Rough figures, taken from calculations and perturbed at random

1. monoclinic HfO2, one Nb atom in place of a host Hf atom adjacent to substitutional Al on the Hf site: approximate HSE06 position of the 0/-1 level above the VBM 3.82 eV
2. HfZrO4 [Pc], nearest-neighbour configuration of substitutional Mg on the Hf site and the Y-on-Zr substitution, an ordered alloy: approximate HSE06 (remark: the host may rearrange around Mg_Hf–Y_Zr(0); the host may rearrange around Mg_Hf(0)) neutral binding energy 0.92 eV
3. rutile GeO2, first-neighbour pair formed by the V_Ge defect and the Sb-on-Ge substitution: approximate HSE06 (remark: the host may rearrange around Sb_Ge–v_Ge(+1); the host may rearrange around Sb_Ge–v_Ge(0)) +1/0 level, VBM-referenced 1.34 eV
4. monoclinic ZrO2, Mg on Zr's site next to Ti on Zr's site: approximate HSE06 charge transition level (-2/-3) below the conduction band minimum 0.78 eV
5. wurtzite GaN, Sn on Ga's site next to interstitial N: approximate HSE06 complex binding energy for total charge 0 0.67 eV
6. CuAu-I ordered InGaAs2 [P-4m2], complex of Si substituting for In and Sn in place of one In atom, an ordered alloy: approximate HSE06 equilibrium binding energy at mid-gap -0.26 eV
7. SiGe, ordered as zinc blende (the real alloy is random), nearest-neighbor pair of phosphorus replacing a silicon atom and gallium in place of one silicon atom: approximate HSE06 (remark: Ga_Si–P_Si(0) can rearrange into a lower defect; P_Si(+1) can rearrange into a lower defect) binding energy (positive if they attract) (Fermi level at the conduction band's bottom) 0.18 eV
8. α-Al2O3, C on Al's site next to a vacancy of Al: approximate HSE06 (remark: v_Al can rearrange into a lower defect) association energy for C_Al(+1) + v_Al(-1) → C_Al–v_Al(0) 1.99 eV
9. Y3Al5O12 [Ia-3d], Ti interstitial in the +4 charge state, garnet: approximate r2SCAN (remark: In r2SCAN a form with the displaced host atom further from the guest, or the host further rearranged, lies up to 0.2 eV below the lowest compact form) migration barrier (in all three dimensions) 1.28 eV
10. ZB GaAs, N replacing an As atom paired with Si replacing a Ga atom: approximate HSE06 binding energy (positive if they attract) (Fermi level at the valence band's top) -0.17 eV
11. ZnO [P63mc], Sb atom at an interstitial site [+3], wurtzite: approximate r2SCAN (remark: In r2SCAN a form with the displaced host atom further from the guest, or the host further rearranged, lies up to 0.3 eV below the lowest compact form) migration barrier (within the (0 0 1) plane) 0.59 eV
12. Si, interstitial Pd atoms carrying total charge 0, diamond-cubic: approximate r2SCAN activation energy for migration (in all three dimensions) 0.46 eV
13. α-quartz SiO2, complex of C in place of one O atom and Ge at a Si site: approximate HSE06 (remark: C_O–Ge_Si(+3) can rearrange into a lower defect; C_O–Ge_Si(+3) has rearranged away from the named sites; C_O–Ge_Si(+3) may not be converged; C_O–Ge_Si(+2) has rearranged away from the named sites; C_O–Ge_Si can rearrange into a lower defect; the host may rearrange around C_O–Ge_Si(+3)) ε(+3/+2) above the valence band maximum -0.07 eV
14. CaF2 [Fm-3m], interstitial Al atoms with charge +3, fluorite-type: approximate HSE06 (remark: 2 of the search's elastic bands or relaxations gave no result, which could hide a lower path) energy barrier for diffusion (excluding formation) (in all three dimensions) 1.4 eV
15. BAs [F-43m], B-site Zn with an adjacent B vacancy in the -4 charge state, zinc-blende: approximate r2SCAN (remark: The guest and the vacancy have formal charges of one sign, so they may repel, and be kept together only by the definition; In r2SCAN a form with the empty site further from the guest, or the host further rearranged, lies up to 0.2 eV below the lowest compact form; The r2SCAN search in 216 sites also met a path whose top is at only about 3.1 eV) activation energy for migration (in all three dimensions) 3.52 eV
16. cubic Y2O3 [Ia-3], Zr_Y substitutional defect immediately neighbouring a single Ge atom replacing Y: approximate HSE06 transition level for -1/-2 relative to the VBM 5.02 eV
17. beta-Si3N4 [P63/m], complex of the Si_N substitutional defect and O at a site normally held by N at nearest-neighbour separation: approximate HSE06 (remark: some electrons of O_N–Si_N(-4) may be the host's own; O_N–Si_N(-4) may not be converged) transition level below conduction band (-2/-4) 0.51 eV
18. zinc-blende ZnTe, Ti interstitial with charge +1, unpaired electrons: 3: approximate r2SCAN migration barrier (in all three dimensions) 1.42 eV
19. rutile SnO2, nearest-neighbour pair of substitutional Ta on the Sn site and the Zn-on-Sn substitution: approximate HSE06 energy of the +1/0 transition above the valence band top 0.18 eV
20. 3C-SiC, complex of O at a site normally held by C and N at a site normally held by C at nearest-neighbour separation: approximate HSE06 ε(+3/+2) above the valence band maximum 0.99 eV
21. wurtzite AlN [P63mc], first-neighbour pair formed by the Sc_Al substitutional defect and C on the N sublattice: approximate HSE06 fixed-charge binding energy for C_N(0) + Sc_Al(0) → C_N–Sc_Al(0) 0.62 eV
22. zinc-blende GaP [F-43m], Ga monovacancy paired with N on the P sublattice at nearest-neighbour distance: approximate HSE06 (remark: N_P–v_Ga can rearrange into a lower defect) transition level above valence band (-1/-2) 0.55 eV
23. rock-salt ZrN, Pt substituting Zr and migrating via a Zr vacancy: approximate r2SCAN migration barrier (in all three dimensions) 3.13 eV
24. MgO [Fm-3m], Sc on Mg's site next to a vacancy of Mg: approximate HSE06 0/-1 level, VBM-referenced 1.12 eV
25. bulk 2H-WS2, S monovacancy and Re at a site normally held by W side by side: approximate HSE06 (remark: the donor level of Re_W is probably too deep) binding energy (positive if they attract) (Re_W(0) + v_S(0) → Re_W–v_S(0)) 1.02 eV
26. diamond, Mg on C's site next to S on C's site: approximate HSE06 complex binding energy, Mg_C(-1) + S_C(+2) → Mg_C–S_C(+1) 4.05 eV
27. diamond-cubic Ge [Fd-3m], Ga_Ge-S_Ge complex: approximate HSE06 binding energy (Fermi level at the valence band's top) 1.23 eV
28. WSe2, P(i) in the +1 charge state, bulk 2H: approximate r2SCAN (remark: r2SCAN's barrier changed by +0.12 eV from the smaller supercell to the larger, so it may not be converged in the cell's size; At the lowest form or the saddle a carrier is only weakly bound, and spreads over much of the supercell) long-range migration barrier (within the (0 0 1) plane) 1.17 eV
29. zinc-blende InP, extra, interstitial H atom beside Se substituting for P: approximate HSE06 reaction energy gain for Se_P(+1) + H_i(+1) → Se_P–H_i(+2) -0.54 eV
30. hafnon, HfSiO4, B_Si-Y_Hf pair: approximate HSE06 binding energy (positive if they attract) (B_Si(-1) + Y_Hf(-1) → B_Si–Y_Hf(-2)) -0.3 eV
31. bulk 2H-MoS2, Mo vacancy beside a P_S substitution: approximate HSE06 (remark: P_S–v_Mo(0) can rearrange into a lower defect; P_S–v_Mo can rearrange into a lower defect) binding energy of the neutral pair 1.54 eV
32. orthorhombic Si2N2O, C on N's site next to C on N's site: approximate HSE06 transition level above valence band (-1/-2) 3.71 eV